# Predictions of a model fitted to DFT for known or invented materials

ML-r2SCAN+rVV10 predicts that amorphous Si19Te29S34Ge18 (remark: a learned potential made the glass) has a Young's modulus of 17.1 GPa.
ML-r2SCAN+U+rVV10 predicts that trigonal CsInVCl$_6$ (P-31m, trigonal) has a formation energy of -1.69 eV per atom.
ML-HSE06 predicts that CaZr(SeO4)F4 (I-4) has an estimated band gap of 6.34 eV.
ML-HSE06 + SOC gives CdS0.4375Se0.5625/Cd0.0625Mg0.9375S0.5Te0.5 on AlSb(001) (remark: this method failed a lab check) an electron barrier from the first layer into the second of 1.39 eV.
ML-HSE06 predicts that tetragonal KSrCa$_3$Co$_8$GaSi$_7$ (P4/nmm, tetragonal) has an estimated band gap of 0.00 eV.
ML-r²SCAN gives orthorhombic La$_3$Y$_3$Cu$_4$Au$_2$ (Pmm2, orthorhombic) a plasma frequency of 2.99 eV.
ML-r²SCAN gives zirconia with a crystalline Zn$_3$Ru overlayer (remark: a learned potential made the glass; this method failed a lab check) an effective work function of 4.03 eV.
ML-HSE06 predicts that trigonal Hf$_4$In$_{14}$Fe$_3$Re$_{15}$ (P-31m, trigonal) has an estimated band gap of 0.00 eV.